Surrogate-model predictions

| Formula | Space group | Case | Theory | Result |
|---|---|---|---|---|
| α-Al2O3 | - | Mo on Al's site next to interstitial Cu | surrogate HSE06 | binding energy (positive if they attract) (Mo_Al(-2) + Cu_i(-1) → Mo_Al–Cu_i(-3)) 1.25 eV |
| bixbyite Sc2O3 | - | Cu at a site normally held by Sc as a nearest neighbour of a single Lu atom replacing Sc | ML-predicted HSE06 | binding energy of the neutral pair 0.19 eV |
| β-Ga2O3 | - | Li on the Ga sublattice paired with Cl occupying one O site at nearest-neighbour distance | ML-HSE06 | binding energy of the +2 complex 0.79 eV |
| C | Fd-3m | Si on C's site next to Sn on C's site | surrogate HSE06 | binding energy of the neutral pair -3.18 eV |
| 2H-MoS2 | P63/mmc | Cu_i defect and the Cl_S substitutional defect side by side | surrogate HSE06 | binding energy (positive if they attract) (Cl_S(+1) + Cu_i(+1) → Cl_S–Cu_i(+2)) -0.35 eV |
| m-HfO2 | - | carbon replacing an oxygen atom paired with potassium at a hafnium site | ML-HSE06 | charge-neutral pair binding energy 7.63 eV |
| wurtzite ZnO | - | nearest-neighbor pair of a C_i interstitial and Ca replacing a Zn atom | estimated HSE06 | binding energy of the complex formed via Ca_Zn(0) + C_i(0) → Ca_Zn–C_i(0) 0.23 eV |
| zircon-type HfSiO4 | - | C at a site normally held by Si and C occupying one Si site side by side | estimated HSE06 | binding energy (Fermi level at the valence band's top) -0.22 eV |
| anatase (TiO2) | - | molybdenum on the titanium site next to silicon replacing a titanium atom | ML-HSE06 | binding energy of the complex formed via Mo_Ti(+1) + Si_Ti(0) → Mo_Ti–Si_Ti(+1) 0.08 eV |
| 3C-SiC | - | Ge_Si substitutional defect and the B_C substitutional defect on neighbouring sites | surrogate HSE06 | binding energy associated with B_C(-1) + Ge_Si(0) → B_C–Ge_Si(-1) 0.1 eV |
| zinc-blende GaP | - | C substituting for P next to Se at a P site | ML-predicted HSE06 | pair binding energy (C_P(-1) + Se_P(+1) → C_P–Se_P(0)) 0.39 eV |
| SiGe, ordered as zinc blende (the real alloy is random) | - | Al occupying one Si site in the first coordination shell of As on the Si sublattice | ML-HSE06 | pair binding energy at total charge 0 0.3 eV |
| diamond-cubic Ge | Fd-3m | P on Ge's site next to interstitial Li | ML-estimated HSE06 | binding energy of the complex formed via P_Ge(+1) + Li_i(+1) → P_Ge–Li_i(+2) -0.38 eV |
| ceria (CeO2) | Fm-3m | Be_Ce-Te_O pair | surrogate HSE06 | pair binding energy at total charge -2 1.98 eV |
| α-quartz SiO2 | - | nearest-neighbor pair of a Sr_Si substitution and substitutional I on the O sublattice | estimated HSE06 | defect-pair binding energy for I_O(+1) + Sr_Si(0) → I_O–Sr_Si(+1) 3.92 eV |
| monoclinic ZrO2 | P21/c | complex of an empty O lattice site and Be occupying one Zr site at nearest-neighbour separation | ML-estimated HSE06 | binding energy when E_F lies at the conduction band's bottom 0.01 eV |